Estimated by a model fitted to DFT

a δ-Ni<sub>2</sub>Si(100)/triclinic HfZrO<sub>4</sub>(001) [baddeleyite (001)] junction was studied in surrogate r²SCAN+rVV10 (remark: this method failed a lab check: work of separation), where its work per unit area to separate the interface into two free surfaces equals 1.82 J/m^2.

a cubic YbHg(100)/fcc Rh(111) junction was studied in surrogate r²SCAN+rVV10, where its work per unit area to separate the interface into two free surfaces equals 3.48 J/m^2.

Within surrogate r²SCAN+rVV10, a tetragonal Zr<sub>5</sub>Te<sub>4</sub>(110)/orthorhombic V<sub>2</sub>MoO<sub>8</sub>(010) junction (remark: this method failed a lab check: work of separation) is found to have a work per unit area to separate the interface into two free surfaces of 2.97 J/m^2.

a hexagonal Pd<sub>2</sub>Si(0001)/tetragonal MoSi<sub>2</sub>(001) junction was studied in surrogate r²SCAN+rVV10, where its work per unit area to separate the interface into two free surfaces equals 3.29 J/m^2.

Within surrogate r²SCAN+rVV10, B-terminated aluminium diboride-type ScB<sub>2</sub>(11−21) covered by Cu<sub>3</sub>Au(111) (remark: this method has passed no lab check, and failed one on pairs that react) is found to have a reversible work per unit area to separate the interface into two free surfaces of 3.31 J/m^2.

Within surrogate r²SCAN+rVV10, an orthorhombic YGe(111)/hexagonal TaS<sub>2</sub>(0001) junction is found to have a work per unit area to separate the interface into two free surfaces of 1.53 J/m^2.

an orthorhombic V<sub>2</sub>B<sub>3</sub>(010)/SiC(100) [F-43m] junction was studied in surrogate r²SCAN+rVV10 (remark: this method failed a lab check: work of separation), where its work per unit area to separate the interface into two free surfaces equals 5.8 J/m^2.

a β-W(110)/half-Heusler NdPdBi(110) junction was studied in surrogate r²SCAN+rVV10 (remark: this method failed a lab check: work of separation), where its work per unit area to separate the interface into two free surfaces equals 3.18 J/m^2.

Within surrogate r²SCAN+rVV10, an orthorhombic HfSi(210)/orthorhombic Sr<sub>3</sub>GeO(010) junction (remark: this method failed a lab check: work of separation) is found to have a work per unit area to separate the interface into two free surfaces of 1.37 J/m^2.

Within surrogate r²SCAN+rVV10, a trigonal SrMg<sub>2</sub>As<sub>2</sub>(0001)/orthorhombic AgCuS(001) junction is found to have a work per unit area to separate the interface into two free surfaces of 1.15 J/m^2.

Within surrogate r²SCAN+rVV10, an orthorhombic FeP<sub>2</sub>(101)/trigonal SrMg<sub>2</sub>Sb<sub>2</sub>(0001) junction is found to have a work per unit area to separate the interface into two free surfaces of 1.24 J/m^2.

Within surrogate r²SCAN+rVV10, Pm-3n W (110) on a R-3 BaSnF₆ (01-12) substrate (remark: this method failed a lab check: work of separation) is found to have a work per unit area to separate the interface into two free surfaces of 2.43 J/m^2.

Within surrogate r²SCAN+rVV10, I4/mmm NbGa3(101) on Fd-3m YNi2(110) is found to have a work per unit area to separate the interface into two free surfaces of 3.74 J/m^2.

Within surrogate r²SCAN+rVV10, I4/mcm Ta5Si3(110) on P-6m2 TaN(11-20) is found to have a work per unit area to separate the interface into two free surfaces of 4.19 J/m^2.

a tetragonal V<sub>8</sub>N(110)/orthorhombic YF<sub>3</sub>(010) junction was studied in surrogate r²SCAN+rVV10 (remark: this method failed a lab check: work of separation), where its work per unit area to separate the interface into two free surfaces equals 0.98 J/m^2.

a tetragonal TaMoN(001)/hexagonal C(0001) junction was studied in surrogate r²SCAN+rVV10, where its work per unit area to separate the interface into two free surfaces equals 0.6 J/m^2.